compound & space group & case & method & remark & result \\
\hline
hexagonal Y2Zr7Mn8Ru4 & P-6 & - & ML-r2SCAN meta-GGA & - & energy of formation -0.24 eV per atom \\
a-InSb (atomic ratio In:Sb = 53:47) & - & - & ML-r2SCAN+rVV10 & a learned potential made the glass & density 6.56 g/cm³ \\
Pd5B2 on Ga2AsSb(110) & - & - & ML-r2SCAN with HSE06 band edges & this method failed a lab check & electron barrier 0.18 eV \\
triclinic Cu2Ru3O7 & P-1 & (110) slab & an ML model of the study of adsorption in HSE06+D4 (starting from r2SCAN's structures) & - & adsorption energy of F by HSE06+D4 -0.19 eV \\
BaSn4Te5 & Immm & - & ML-r2SCAN+rVV10 & - & mean electron mass 0.180 electron masses \\
R-3m KLaO2(0001)/P-3m1 HfS2(0001) heterointerface & - & - & ML-r2SCAN+rVV10 with HSE06 band edges & - & valence offset (film less substrate) 0.88 eV \\
hexagonal Ti & P6_3/mmc & Ga at infinite dilution & ML-r2SCAN meta-GGA & - & heat of solution from its element -1.15 eV \\
amorphous Ge30In11Te29S30 & - & - & ML-r2SCAN+rVV10 & a learned potential made the glass & Young's modulus 28.0 GPa \\
monoclinic Na3SnCl7 & Cm & - & ML-HSE06 hybrid DFT & - & electronic permittivity 2.57 \\
tetragonal Rh2Ir2Pt & I4/mmm & (112) slab & ML-r2SCAN meta-GGA & - & surface energy 2.37 J/m² \\
R-3m TlErS2(0001)/F-43m GaSb(110) heterointerface & - & - & ML-r2SCAN+rVV10 with HSE06 band edges & 4f levels left out & valence offset (film less substrate) 0.12 eV \\
Ba3Cd electrode on HfO2 & - & - & ML-r2SCAN meta-GGA & a learned potential made the glass; this method failed a lab check & effective work function 3.23 eV \\
Y0.5Bi0.5InO3/PbTiO3 heterojunction (substrate: SmScO3(001)) & - & - & an ML model of a dielectric-dependent hybrid + SOC & this method failed a lab check & hole barrier from the first layer into the second -0.25 eV \\
tetragonal KY4Tl3Te2S6 & I4/mmm & - & ML-r2SCAN+rVV10 & - & hole mass 0.40 m_e \\
monoclinic Y6PtSe2Pd3 & C2/m & - & ML-r2SCAN meta-GGA & - & shear modulus 33.5 GPa \\
1L ZrSe2 contacted by TaC(100) & - & - & ML-r2SCAN+rVV10 & - & unrelaxed work of separation 1.03 J/m² \\